Surrogate-model predictions

With estimated r2SCAN+rVV10, we obtain for a tetragonal Cr5B3(101)/cubic lanthanum dihydride (110) junction a work of interfacial separation of 2.6 J m-2. Calculations on a cubic YPt3(110)/rhombohedral LiRhO2(10-14) junction with estimated r2SCAN+rVV10 (remark: this method failed a lab check: work of separation) yield a work of interfacial separation of 2.3 J m-2. With estimated r2SCAN+rVV10, we obtain for a tetragonal Ta5Ge3(110)/hexagonal palladium silicide (11-21) junction a work of interfacial separation of 3.6 J m-2. Calculations on an orthorhombic nickel monoboride (010)/tetragonal V3B2(100) junction with estimated r2SCAN+rVV10 yield a work of interfacial separation of 5 J m-2. With estimated r2SCAN+rVV10, we obtain for a cubic SiGe(110)/cubic magnesium silicide (110) junction a work of interfacial separation of 1.8 J m-2. With estimated r2SCAN+rVV10, we obtain for a hexagonal BaAgP(10-10)/gallium selenide (0001) (P-6m2) junction a work of interfacial separation of 0.3 J m-2. With estimated r2SCAN+rVV10, we obtain for a cubic cobalt monosilicide (110)/orthorhombic FeAl6(100) junction a work of interfacial separation of 3 J m-2. With estimated r2SCAN+rVV10, we obtain for a cubic sodium(110)/orthorhombic rhodium(III) sulfide (010) junction (remark: this method failed a lab check: work of separation) a work of interfacial separation of 1.6 J m-2.